Estimates, from a fitted model

The ML-estimated melting point of Cs6LiCo9TcS16 is 1266 kelvin.
The ML-estimated static dielectric constant of RbAlS2 is 8.0.
The ML-estimated resistivity ρ of As7Pd3 is 184 μΩ cm.
The ML-estimated highest zone-center phonon frequency of Sr1.96Ba0.04HfZrO6 is 784 cm^-1.
The ML-estimated heat of formation of CuI6K4 is -1.33 eV atom⁻¹.
The ML-estimated work function of AuFeO3 is 6.0 electron-volts.
The ML-estimated bandgap of Rb0.96K0.04InSe2O6 is 4.62 eV.
The ML-estimated bandgap of BaHf4ScN7 is 3.26 eV.
The ML-estimated hardness H of Mo0.42Ni0.58N is 9.6 GPa.
The ML-estimated bandgap of Ag6SnWSe8 is 0.81 eV.
The ML-estimated elastic modulus E of HfTe2S2O14 is 68 GPa.
The ML-estimated Debye temperature of Pt0.95Pd0.05 is 250 kelvins.